a (20-1)-oriented monoclinic Na6Sn2S7 surface (C2/c, No. 15) was studied in ML-r²SCAN, where its meta-GGA (r2SCAN) adsorption energy for *F equals 0.4 eV.
monolayer α-In2Se3 (octahedral In down) on Pd(100) was studied in ML-r2SCAN+rVV10, where its work per unit area to rigidly separate the interface equals 2.1 J/m².